Crystal & Method & Remark & Valence band offset E_v(first layer) − E_v(second layer) [eV] \\
\hline
In0.5625Ga0.4375P/Zn0.125Mg0.875S0.875Se0.125 on Ge(110) & ML-HSE06 + spin-orbit coupling & this method failed a lab check & 1.8 \\
In₀.₁₂₅Al₀.₈₇₅N₀.₁₈₇₅Sb₀.₈₁₂₅/InAs₀.₆₂₅P₀.₁₈₇₅Sb₀.₁₈₇₅ heterojunction, (001) orientation, at the in-plane lattice constant of InAs & ML-HSE06 + spin-orbit coupling & this method failed a lab check & 0.0 \\
Cd₀.₄₃₇₅Mg₀.₅₆₂₅S₀.₉₃₇₅Se₀.₀₆₂₅/In₀.₇₅Al₀.₂₅As₀.₂₅P₀.₇₅ heterojunction, (001) orientation, at the in-plane lattice constant of Hg₀.₆₂₅Zn₀.₃₇₅S & ML-HSE06 + spin-orbit coupling & this method failed a lab check & -1.5 \\
AlP/AlPSb (Sb content 75%) heterojunction, (001) orientation, at the in-plane lattice constant of GaSb & ML-HSE06 + spin-orbit coupling & this method failed a lab check & -0.5 \\
GaP0.6875Sb0.3125/Al0.5Ga0.5As0.375Sb0.625 on In0.25Ga0.75As(110) & ML-HSE06 + spin-orbit coupling & this method failed a lab check & -0.3 \\
In₀.₉₃₇₅Ga₀.₀₆₂₅As₀.₉₃₇₅Sb₀.₀₆₂₅/InAlSb (In content 87.5%) heterojunction, (110) orientation, at the in-plane lattice constant of GaSb & ML-HSE06 + spin-orbit coupling & this method failed a lab check & -0.8 \\
AlPSb (Sb content 31.25%)/In₀.₃₇₅Al₀.₆₂₅As₀.₇₅P₀.₂₅ heterojunction, (001) orientation, at the in-plane lattice constant of GaAs & ML-HSE06 + spin-orbit coupling & this method failed a lab check & 0.2 \\
In₀.₀₆₂₅Al₀.₂₅Ga₀.₆₈₇₅As/AlGaAs (Al content 43.75%) heterojunction, (001) orientation, at the in-plane lattice constant of In₀.₂₅Al₀.₇₅As & ML-HSE06 + spin-orbit coupling & this method failed a lab check & 0.1 \\
Hg0.5625Cd0.4375S/Al0.875Ga0.125As on InP(001) & ML-HSE06 + spin-orbit coupling & this method failed a lab check & -0.6 \\
CdMgSe (Cd content 75%)/InAlAs (In content 62.5%) heterojunction, (001) orientation, at the in-plane lattice constant of InP & ML-HSE06 + spin-orbit coupling & this method failed a lab check & -0.8 \\
In0.25Ga0.75As0.0625P0.9375/In0.1875Al0.8125P on GaP(001) & ML-HSE06 + spin-orbit coupling & this method failed a lab check & 0.5 \\
GaSb/In₀.₃₇₅Ga₀.₆₂₅As₀.₃₇₅Sb₀.₆₂₅ heterojunction, (001) orientation, at the in-plane lattice constant of GaP & ML-HSE06 + spin-orbit coupling & this method failed a lab check & 0.2 \\
In₀.₄₃₇₅Al₀.₁₂₅Ga₀.₄₃₇₅As/In₀.₀₆₂₅Al₀.₆₂₅Ga₀.₃₁₂₅As heterojunction, (001) orientation, at the in-plane lattice constant of In₀.₁₂₅Al₀.₈₇₅As & ML-HSE06 + spin-orbit coupling & this method failed a lab check & 0.4 \\
ZnSSe (Se content 68.75%)/InAlAs (In content 81.25%) heterojunction, (001) orientation, at the in-plane lattice constant of GaAs & ML-HSE06 + spin-orbit coupling & this method failed a lab check & -1.2 \\
GaAsP (P content 25%)/GaPSb (Sb content 31.25%) heterojunction, (001) orientation, at the in-plane lattice constant of GaAs & ML-HSE06 + spin-orbit coupling & this method failed a lab check & -0.2 \\
GaN/MgZnO (Mg content 25%) heterojunction, (0001) orientation, at the in-plane lattice constant of Al₀.₆₂₅Ga₀.₃₇₅N & ML-HSE06 + spin-orbit coupling & this method failed a lab check & 0.1 \\
In₀.₁₂₅Al₀.₅₆₂₅Ga₀.₃₁₂₅Sb/GaAsSb (Sb content 56.25%) heterojunction, (001) orientation, at the in-plane lattice constant of InAs & ML-HSE06 + spin-orbit coupling & this method failed a lab check & -0.1 \\
SiGe (Ge content 96.875%)/Cd₀.₀₆₂₅Mg₀.₉₃₇₅S₀.₇₅Se₀.₂₅ heterojunction, (001) orientation, at the in-plane lattice constant of ZnSe & ML-HSE06 + spin-orbit coupling & this method failed a lab check & 2.5 \\
In₀.₁₈₇₅Al₀.₇₅Ga₀.₀₆₂₅N/AlN heterojunction, (0001) orientation, at the in-plane lattice constant of GaN & ML-HSE06 + spin-orbit coupling & this method failed a lab check & 0.2 \\
CdSSe (Se content 18.75%)/GaAsSb (Sb content 12.5%) heterojunction, (110) orientation, at the in-plane lattice constant of In₀.₈₁₂₅Ga₀.₁₈₇₅P & ML-HSE06 + spin-orbit coupling & this method failed a lab check & -1.4 \\
InGaAs (In content 68.75%)/Al₀.₇₅Ga₀.₂₅As₀.₄₃₇₅Sb₀.₅₆₂₅ heterojunction, (001) orientation, at the in-plane lattice constant of In₀.₄₃₇₅Ga₀.₅₆₂₅As & ML-HSE06 + spin-orbit coupling & this method failed a lab check & -0.1 \\
InGaP (In content 75%)/In₀.₅Ga₀.₅As₀.₅P₀.₅ heterojunction, (001) orientation, at the in-plane lattice constant of AlP & ML-HSE06 + spin-orbit coupling & this method failed a lab check & -0.3 \\
ZnCdSe (Zn content 56.25%)/InGaAs (In content 43.75%) heterojunction, (001) orientation, at the in-plane lattice constant of InP & ML-HSE06 + spin-orbit coupling & this method failed a lab check & -0.8 \\
AlAs0.875Sb0.125/Ge0.96875Sn0.03125 on Al0.75Ga0.25As(001) & ML-HSE06 + spin-orbit coupling & this method failed a lab check & -1.0 \\
ZnCdS (Zn content 31.25%)/SiSn (Sn content 12.5%) heterojunction, (110) orientation, at the in-plane lattice constant of GaAs & ML-HSE06 + spin-orbit coupling & this method failed a lab check & -1.6 \\
AlGaSb (Al content 18.75%)/AlAsSb (Sb content 81.25%) heterojunction, (001) orientation, at the in-plane lattice constant of GaSb & ML-HSE06 + spin-orbit coupling & this method failed a lab check & 0.5 \\
CdSe/AlGaSb (Al content 43.75%) heterojunction, (001) orientation, at the in-plane lattice constant of GaSb & ML-HSE06 + spin-orbit coupling & this method failed a lab check & -1.3 \\
AlAsP (P content 93.75%)/AlAs heterojunction, (001) orientation, at the in-plane lattice constant of AlAs₀.₄₃₇₅P₀.₅₆₂₅ & ML-HSE06 + spin-orbit coupling & this method failed a lab check & -0.5 \\
Al₀.₁₂₅Ga₀.₈₇₅As₀.₄₃₇₅Sb₀.₅₆₂₅/In₀.₅Al₀.₅As₀.₇₅Sb₀.₂₅ heterojunction, (001) orientation, at the in-plane lattice constant of InP & ML-HSE06 + spin-orbit coupling & this method failed a lab check & 0.3 \\
SiGe (Ge content 12.5%)/SiGe (Ge content 93.75%) heterojunction, (001) orientation, at the in-plane lattice constant of Si₀.₅Ge₀.₅ & ML-HSE06 + spin-orbit coupling & this method failed a lab check & -0.7 \\
ZnSe/InAs heterojunction, (110) orientation, at the in-plane lattice constant of GaAs & ML-HSE06 + spin-orbit coupling & this method failed a lab check & -1.3 \\
In₀.₅Al₀.₁₂₅Ga₀.₃₇₅As₀.₆₈₇₅P₀.₃₁₂₅/HgMgS (Hg content 25%) heterojunction, (110) orientation, at the in-plane lattice constant of GaAs & ML-HSE06 + spin-orbit coupling & this method failed a lab check & 1.7 \\